## non-crystalline Ga39Ge13Te20Se28 (at.%)
ML-r2SCAN+D3 results
remark: a learned potential made the glass
ΔEf: -0.35 eV/atom

## Nb2VNa3O6 (P63/mmc, no. 194)
ML-DFT-r2SCAN results
B0: 151 GPa

## Ni3Cd3Mg2Te4Se4 (Pnnm, no. 58), 300 K
ML-r2SCAN+rVV10 results
kL (no isotope scattering): 1.54 W/mK

## V3Tl2O8 (P4bm, no. 100)
ML-DFT-HSE06 results
clamped-ion dielectric permittivity ε(∞): 4.11

## Si channel with an amorphous Nb0.6Ti0.4O2.3 dielectric
ML-r2SCAN with hybrid band edges results
remark: a learned potential made the glass; this method failed a lab check
conduction band offset (Nb0.6Ti0.4O2.3 relative to Si): 0.17 eV

## non-crystalline Al7Ge21Te72 (at.%)
ML-r2SCAN+D3 results
remark: a learned potential made the glass
ΔEf: 0.00 eV/atom

## Mg/β-Ga2O3(010)
ML-r2SCAN with HSE06 band edges results
remark: this method failed a lab check
Schottky barrier height for electrons: 0.07 eV

## non-crystalline Si0.94Ti0.06O1.687N0.209
ML-DFT-r2SCAN results
remark: a learned potential made the glass
ΔEf: -2.68 eV/atom

## I41/a CaZnF4(001) on Cmcm CaPtO3(011)
ML-r2SCAN+rVV10 results
remark: this method failed a lab check
work of separation per unit area: 1.51 J/m2

## Ni(111)/B-terminated ScB2(0001) stack
ML-r2SCAN+rVV10 results
remark: this method failed a lab check
interface separation energy: 5.45 J/m2

## ZnMo2O7 (P21/c), neutral Mo vacancy, Mo-rich
ML-DFT-r2SCAN results
E_form: 10.77 eV

## ZnMgLiPS (P-1, no. 2)
ML-DFT-r2SCAN results
ion-clamped dielectric constant (r²SCAN): 6.04

## CaSr2TeO6 (I4/m, no. 87), (101) face
ML-DFT-r2SCAN results
VBM depth below vacuum: 3.82 eV

## ZrNi2Ga/Si(110)
ML-r2SCAN with HSE06 band edges results
remark: this method failed a lab check
Schottky barrier height for electrons: 0.39 eV

## film of tetragonal CoPt(100) on orthorhombic ZnSiN2(100)
ML-r2SCAN+rVV10 with HSE06 band edges results
remark: this method failed a lab check
Schottky barrier height for electrons: 2.64 eV

## V3GaO9 (C2/c, no. 15), neutral O vacancy, oxygen-rich environment
ML-DFT-r2SCAN results
E_form: 3.61 eV

## MgGaCuAg3 (C2/m)
ML-DFT-r2SCAN results
intraband plasma frequency: 6.83 eV

## MnNiGd2Sr2O8 (Cm, no. 8)
ML-r2SCAN+U results
conduction-band effective mass: 1.40 m_e

## interface between crystalline Ti3AlC4 and amorphous HfSiO4, with 4.5 interfacial O atoms per nm²
ML-DFT-r2SCAN results
remark: a learned potential made the glass; this method failed a lab check
effective work function of the metal on the dielectric: 3.91 eV

## TiNi2Ga on InP(001)
ML-r2SCAN with HSE06 band edges results
remark: this method failed a lab check
Schottky barrier height for electrons: 0.23 eV

## NbFeRuAl (F-43m), (110) surface
ML-DFT-r2SCAN results
surface energy γ: 2.91 J/m2

## amorphous Mo55Al28P17 oxide
ML-r2SCAN with HSE06's shift results
remark: a learned potential made the glass; this method failed a lab check
predicted Tauc optical gap: 4.19 eV

## non-crystalline (SiO2)0.671(Al2O3)0.114(Y2O3)0.084(ZrO2)0.132
ML-r2SCAN+rVV10 results
remark: a learned potential made the glass
elastic modulus: 85 GPa

## Ta2Hf2Si3 (R-3m, no. 166)
ML-DFT-r2SCAN results
ħω_p (r²SCAN): 3.54 eV